Approximate values from a learned model for possibly hypothetical materials (not calculations)

1. Ge2SnO6 (#14): ML-r2SCAN+rVV10 predicted E_gap 2.5 eV
2. a-Si28S72: ML-r2SCAN+D3 (remark: a learned potential made the glass) formation energy -0.6 eV atom⁻¹
3. MgBi2Zn3O9 (#194), (11-20) facet: ML-r2SCAN+rVV10 ionization potential 6.9 eV
4. a-Ge31Co6Se56S7: ML-r2SCAN with HSE06's shift (remark: a learned potential made the glass; this method failed a lab check) predicted Tauc gap 1.6 eV
5. SrRh4Ge6 (I-42m): ML-r2SCAN meta-GGA formation energy per atom -0.6 eV atom⁻¹
6. Mo8ZrO26 (#186): ML-r2SCAN+U, with HSE06's ε∞ static relative permittivity 19
7. Li3NaGeO4 (#87), Ge vacancy hopping, ion charge: 1, path: the easiest: ML-r2SCAN on a learned potential's paths diffusion barrier 1.6 eV
8. amorphous Si56N38O6 at 2.441 g/cm³: ML-r2SCAN meta-GGA (remark: a learned potential made the glass) ε(0) 10
9. film of MgPSe3(0001) on AlP(111)B, lattice match 2: ML-r2SCAN+rVV10 with HSE06 band edges VBO (MgPSe3 relative to AlP) -1.4 eV
10. TaLuO4 (#88): ML-r2SCAN meta-GGA (remark: without LO-TO splitting) highest optical phonon frequency at Γ 812 cm-1
11. Ba2Au2GeZn (P-6m2): ML-r2SCAN meta-GGA Drude plasma energy ħΩ_p 3.5 eV
12. Si12H8MnN6O5 (#2): ML-r2SCAN+rVV10 predicted E_gap 2.4 eV
13. crystalline Zr3WN4 on amorphous HfSiO4: ML-r2SCAN meta-GGA (remark: a learned potential made the glass; this method failed a lab check) WF_eff 4.6 eV
14. CrAs (Pnma): ML-DFT (PBEsol) rigidity modulus 100 GPa
15. LaBS3 (#11): ML-r2SCAN meta-GGA average linear thermal expansion coefficient at 300 K 14 ppm/K
16. Ti3TaN (#31), (010) facet: ML-r2SCAN meta-GGA E_vac − E_F 3.6 eV
17. a-Sb30P6S64: ML-r2SCAN+rVV10 (remark: a learned potential made the glass) formation energy -0.2 eV atom⁻¹
18. P63mc InN(11-20) on R3c BiFeO3(11-20), fit 2: ML-r2SCAN+rVV10 with HSE06 band edges VBO (InN relative to BiFeO3) 0.6 eV
19. ThU3Ge2Ru6 (P-1): ML-r2SCAN meta-GGA Drude plasma energy ħΩ_p 1.8 eV
20. ZnAgSbS3 (#8), (001) facet: ML-r2SCAN meta-GGA ionization potential 5.3 eV
21. BiOBr monolayer in contact with graphite: ML-r2SCAN+rVV10 with HSE06 band edges (remark: this method failed a lab check) Schottky barrier height for electrons -0.2 eV
22. film of SrCN2(01-12) on AlAs(111)A, lattice match 3: ML-r2SCAN+rVV10 with HSE06 band edges VBO (SrCN2 relative to AlAs) -2.3 eV
23. AlRu (#198), neutral Ru monovacancy (VRu), Ru-rich: ML-r2SCAN meta-GGA formation enthalpy 1.6 eV
24. amorphous 30.8Al2O3–60.1ZrO2–9.1B2O3 (mol%): ML-r2SCAN+rVV10 (remark: a learned potential made the glass) gravimetric density 4.2 g cm⁻³